Formula & Space group & System & Method & Remark & Result \\
\hline
(Sr,Nb)O$_{x}$-inserted amorphous SiO$_{2}$/HfO$_{2}$ (inserted cations: 75% Sr, 25% Nb) & - & - & ML-DFT-r2SCAN & a learned potential made the glass; this method failed a lab check; the HfO2 is largely crystalline & threshold shift -0.963 V \\
Ag$_{3}$ZnO$_{2}$ & No. 115 & - & ML-DFT-r2SCAN & - & estimated band gap 0.00 eV \\
amorphous Si43Al38La19 oxynitride with 61% N & - & - & ML-r2SCAN with HSE06's shift & a learned potential made the glass; this method failed a lab check & estimated Tauc gap 4.37 eV \\
cobalt containing dissolved hydrogen at 700 kelvin & - & - & ML-DFT-r2SCAN & - & free energy of segregation to grain boundaries -0.21 eV \\
TiN on CdSe(0001) & - & - & ML-DFT-r2SCAN & - & interface energy 1.10 J/m² \\
K$_{3}$CuF$_{6}$ (tripotassium hexafluorocuprate) & No. 14 & temperature: 300 & ML-DFT-r2SCAN & - & mean lattice thermal conductivity with one isotope of each element at 300 K by the Boltzmann equation in r2SCAN 0.87 W/(m K) \\
Mo$_{9}$Pd$_{2}$Pt & No. 12 & - & ML-DFT-r2SCAN & - & estimated band gap 0.00 eV \\
Y$_{3}$InS$_{2}$ (0001) surface & No. 194 & - & an ML model of the study of adsorption in HSE06 (starting from r2SCAN's structures) & - & adsorption energy of OH by HSE06 -2.85 eV \\